Values estimated by a neural network

When Al2La4As (C2/m) is calculated with ML-r2SCAN meta-GGA, the Drude plasma frequency is 2.09 eV. When SnZr4Sb (I4mm) is calculated with ML-r2SCAN meta-GGA, the Drude plasma frequency is 3.15 eV. We ran ML-r2SCAN meta-GGA on Ag4Ni7MnSr10 (Pm) and found that its Drude plasma frequency is 2.05 eV. When PdTeBr (P42/mmc) is calculated with ML-r²SCAN+rVV10, from the Fermi surface, the mean free-carrier plasma frequency ωpl is 4.39 eV. We ran ML-r2SCAN meta-GGA on BaEuLaCu4O8 (Amm2) and found that its Drude plasma frequency is 1.49 eV. We ran ML-r2SCAN meta-GGA on V2ZrAs3 (Pmc21) and found that its Drude plasma frequency is 1.04 eV. We ran ML-r2SCAN meta-GGA on InNbY4 (F-43m) and found that its Drude plasma frequency is 1.10 eV. We ran ML-r2SCAN meta-GGA on Co3Al5Sc10LaGe2 (P42/mmc) and found that its Drude plasma frequency is 1.72 eV. We ran ML-r2SCAN meta-GGA on AgTc2MnLi2N2 (I4mm) and found that its Drude plasma frequency is 3.56 eV. When CaCu3Al4 (P4/mmm) is calculated with ML-r2SCAN meta-GGA, the Drude plasma frequency is 6.47 eV. We ran ML-r2SCAN meta-GGA on CaYS2 (Amm2) and found that its Drude plasma frequency is 2.89 eV. When Ca4TiGa14Co3Pt2 (R3m) is calculated with ML-r2SCAN meta-GGA, the Drude plasma frequency is 2.20 eV. When Ga2Zn5Au (P-31c) is calculated with ML-r2SCAN meta-GGA, the Drude plasma frequency is 7.34 eV. We ran ML-r2SCAN meta-GGA on Ca2MnCr3S8 (R-3m) and found that its Drude plasma frequency is 1.08 eV. When TlHgBa3 (Cmcm) is calculated with ML-r2SCAN meta-GGA, the Drude plasma frequency is 2.51 eV. When V2Nb2C3 (C2/m) is calculated with ML-r2SCAN meta-GGA, the Drude plasma frequency is 4.14 eV. When LaAg2Pd4Au6 (Ibca) is calculated with ML-r2SCAN meta-GGA, the Drude plasma frequency is 4.07 eV. When Pd4Cu2Ga17Mg2Ca7 (P4/m) is calculated with ML-r2SCAN meta-GGA, the Drude plasma frequency is 3.56 eV. We ran ML-r2SCAN meta-GGA on Au7Pd5 (R3m) and found that its Drude plasma frequency is 5.74 eV. When SnNi2Co15 (P4/nmm) is calculated with ML-r2SCAN meta-GGA, the Drude plasma frequency is 5.13 eV. We ran ML-r2SCAN meta-GGA on AuAgSr5 (P21/m) and found that its Drude plasma frequency is 2.07 eV. When ZrGa4Ir (P-3m1) is calculated with ML-r2SCAN meta-GGA, the Drude plasma frequency is 4.47 eV. We ran ML-r2SCAN meta-GGA on Pb3FeV6Nb (I4/mcm) and found that its Drude plasma frequency is 1.82 eV. When Cu2Mo (I41/amd) is calculated with ML-r2SCAN meta-GGA, the Drude plasma frequency is 4.86 eV. We ran ML-r2SCAN meta-GGA on La21B28MoPdRh20 (P1) and found that its Drude plasma frequency is 1.53 eV. When Ba47Zr3AlPt2 (Pmm2) is calculated with ML-r2SCAN meta-GGA, the Drude plasma frequency is 0.97 eV. When Zr6Rh2N (P21/c) is calculated with ML-r2SCAN meta-GGA, the Drude plasma frequency is 1.91 eV. We ran ML-r2SCAN meta-GGA on In12Cd10Mg5Sr6 (Fmmm) and found that its Drude plasma frequency is 3.70 eV. When VFeGeRu (Pmmm) is calculated with ML-r2SCAN meta-GGA, the Drude plasma frequency is 3.33 eV. We ran ML-r2SCAN meta-GGA on SiNi5Pt6 (Immm) and found that its Drude plasma frequency is 4.54 eV. We ran ML-r2SCAN meta-GGA on HfY5N5 (C2/m) and found that its Drude plasma frequency is 3.53 eV. When Al3Mn2Si (Fd-3m) is calculated with ML-r2SCAN meta-GGA, the Drude plasma frequency is 1.61 eV.